Neural-network predictions for known or invented materials (not first-principles results).

crystal	space group	system	method	remark	result
orthorhombic Y$_3$Ir$_2$In$_3$	F222, #22	-	ML-r2SCAN meta-GGA	-	bulk modulus 87 GPa
tetragonal tin (Sn)	I4$_1$/amd, #141	single aluminum impurity atom	ML-r2SCAN meta-GGA	-	heat of solution from its element 0.38 eV
monoclinic BaBi$_4$O$_7$	C2/c, #15	-	ML-r2SCAN meta-GGA	-	hole mass 2.60 m_e
Ta–Hf–Si–O glass (20.6 at.% Ta, 8.1 at.% Hf, 1.2 at.% Si and 70.1 at.% O)	-	-	ML-r2SCAN meta-GGA	a learned potential made the glass	static dielectric constant 17.2
junction between AlSb$_{0.5625}$As$_{0.4375}$ and In$_{0.375}$Ga$_{0.625}$As$_{0.25}$P$_{0.75}$ grown on GaAs$_{0.6875}$Sb$_{0.3125}$(001)	-	-	ML-HSE06+SOC	this method failed a lab check	electron barrier from the first layer into the second -0.32 eV
a-Si$_{0.9}$Nb$_{0.1}$O$_{2.05}$/InAlAs$_2$	-	-	ML-r2SCAN with hybrid band edges	a learned potential made the glass; this method failed a lab check	electron barrier 2.36 eV
I4/mmm CaO2(001) on R-3m Sr2NBr(0001)	-	-	ML-r2SCAN+rVV10	this method failed a lab check	work of separation 0.23 J/m²
tetragonal Fe$_3$Ru$_7$Pt$_{12}$Rh$_2$	P$\bar{4}$, #81	-	ML-r2SCAN meta-GGA	-	energy of formation -0.10 eV/atom
Ba1 Ge1 Te2	Cm, monoclinic	-	ML-HSE06 hybrid DFT	-	predicted band gap 1.37 eV
monoclinic Na$_3$AgCdSb$_2$	Pc, #7	-	ML-r2SCAN meta-GGA	-	energy of formation -0.42 eV/atom
amorphous SiO2/HfO2 with an oxide layer of 75% Sr and 25% V	-	-	ML-r2SCAN meta-GGA	a learned potential made the glass; this method failed a lab check; the HfO2 is largely crystalline	threshold shift -0.917 V
a-Sn$_{0.6}$Hf$_{0.4}$O$_2$/1L MoS$_2$	-	-	ML-r2SCAN with hybrid band edges	a learned potential made the glass; this method failed a lab check	electron barrier -0.21 eV